olivine-type CdLiAsO4
functional: ML-r²SCAN+SOC
valence-band linear Rashba/Dresselhaus spin-splitting coefficient: 0.0000 eV Å

NaAu2Al2 (Fmm2)
functional: ML-DFT-r2SCAN
speed of sound (transverse waves): 1.68 km/s

tetragonal Sc2Pd2Co2Zr3Se (I-4m2)
functional: ML-BEEF-vdW
largest atom-resolved magnetic moment: 1.06 μ_B

tetragonal Au5MgY4 (P4/mmm)
functional: ML-DFT-r2SCAN
largest principal plasma frequency: 5.40 eV

orthorhombic Ni8Sc3AsP5 (Pmmn)
functional: ML-DFT-r2SCAN
average volume per atom: 12.8 Å3/atom

tetragonal Sr2MoCdAs4 (I4/mmm)
functional: ML-DFT-r2SCAN
elastic modulus c11: 97 GPa

La2CaGa2 (P-3m1)
functional: ML-DFT-r2SCAN
crystal density: 5.01 g/cm³

ZrPd3Ga9 (C2/m)
functional: ML-DFT-r2SCAN
cohesive energy of the solid: 3.74 eV atom⁻¹

orthorhombic C14H10CdN6S2 (P212121)
functional: ML-r²SCAN+rVV10 shifted to the HSE06 gap
refractive index in the long-wavelength limit: 1.86

BaAg2GeTe2S2 (C2)
functional: ML-r²SCAN+SOC
r2SCAN band gap with spin-orbit coupling: 0.38 eV

NaTaSe3 (R3c)
functional: ML-r²SCAN, of the electrons alone, at long wavelengths
birefringence: 0.345

tetragonal ordered Mg0.5Zn0.5Se (I-42d)
functional: ML-r²SCAN+SOC
conduction-electron spin splitting: 0.0 meV